Estimates, from a fitted model

For each compound: ML-estimated enthalpy of formation [eV/atom]; ML-estimated mean atomic volume [Å³/atom]; ML-estimated highest phonon frequency [wavenumbers]
EuMgH5Se2Cl3 = -1.15 18.25 1800
Zr3Sb = -0.63 22.4 240
SnRh3 = -0.33 15.06 220
Pd0.05Cu0.95Au3 [Pm-3m] = -0.03 15.84 170
ZrB1.7As0.3 [P6/mmm] = -0.99 11.42 790
Y3Tl2 = -0.48 28.1 160
Al2CdCu = -0.10 16.63 320
Lu2Sn = -0.70 26.0 170
Ba3Na4ScTa2Te11 = -1.16 32.8 240
Mg3LuF9 = -4.02 11.69 570
CaGa4 = -0.36 20.2 250
Ca4Ga6SO16 = -2.58 14.25 980
Lu2Se4S11 = -0.63 24.5 450
MgAl2P = -0.37 18.34 360
CaMnSn4 = -0.31 23.7 200
Cs2LiLaCl6 = -2.51 30.5 270